ML estimates for known or invented materials (not simulated directly)

tetragonal CHf3Nb3Sn8 in I4/mcm was studied in ML-r2SCAN, from the Fermi surface, where its mean plasma frequency equals 2.62 eV. Within ML-DFT (r2SCAN), rhombohedral Al4GaIrRu2 in R-3m is found to have an ω_p of 4.65 eV. Within ML-DFT (r2SCAN), trigonal AlCHf in P-3 is found to have an ω_p of 3.67 eV. orthorhombic HfZn3 in Cmcm was studied in ML-DFT (r2SCAN), where its ω_p equals 4.54 eV. orthorhombic BiY6Zn2 in Immm was studied in ML-DFT (r2SCAN), where its ω_p equals 1.43 eV. Within ML-DFT (r2SCAN), tetragonal AuCuTi4 in P-4m2 is found to have an ω_p of 3.06 eV. orthorhombic CaGa4NiYYb in Cmcm was studied in ML-DFT (r2SCAN), where its ω_p equals 2.96 eV. Within ML-DFT (r2SCAN), Fe6ReTcGe4 in P63mc is found to have an ω_p of 1.94 eV.